Estimates, from a fitted model

# ML-estimated work function [electronvolts]; ML-estimated Debye temperature Θ_D [kelvins]; ML-estimated enthalpy of formation ΔH_f [eV per atom]
ZrGe 3.88, 420, -0.92
niobium palladium sulfide (Nb$_2$PdS$_6$) 5.60, 270, -0.90
Ge$_{0.75}$Si$_{0.25}$H$_3$I 4.70, 140, -0.08
MgB6 4.12, 1100, -0.18
GdCd6 4.13, 200, -0.22
Nb7Si 4.21, 330, -0.21
LaB$_{5.89}$Re$_{0.2}$ 2.79, 710, -0.53
Hf0.95Nb0.05C0.982 4.12, 560, -1.08
La0.34Sr0.66B6 2.56, 830, -0.46